In₃Na₂Ge in P3m1 by ML-DFT (PBEsol) → formation enthalpy -0.1 eV atom⁻¹
interface of Si with In₀.₈₁₂₅Al₀.₁₈₇₅As₀.₁₂₅P₀.₈₇₅, strained to Si (001) by ML-HSE06 with spin–orbit coupling (remark: this method failed a lab check) → band offset VBM(Si) − VBM(In₀.₈₁₂₅Al₀.₁₈₇₅As₀.₁₂₅P₀.₈₇₅) -0.2 eV
NbRb₃S₄ in P4̄3m, P_S, optimal growth conditions for forming the defect by ML-r2SCAN+rVV10 with HSE06 band edges (remark: further charges may be stable) → defect formation enthalpy with the Fermi energy at midgap 1.9 eV
scandium monosilicide in Cmcm, neutral Vac_Sc, Sc-rich limit by ML-DFT (r2SCAN) → formation energy E_f 3.4 eV
TcTiZr in Imma by ML-DFT (r2SCAN) → modulus of rigidity 43 GPa
CuBS₂(100) slab in P4₁2₁2 by ML-DFT (r2SCAN) → ionization potential 5.4 eV
amorphous Zr67S33 oxide by ML-r2SCAN+rVV10 (remark: a learned potential made the glass) → gravimetric density 4.4 g/cm^3
Ni₅Ge₃(100) on top of SiC(110) [F4̄3m] by ML-r2SCAN+rVV10 with HSE06 band edges (remark: this method failed a lab check) → E_c − E_F at the interface 0.7 eV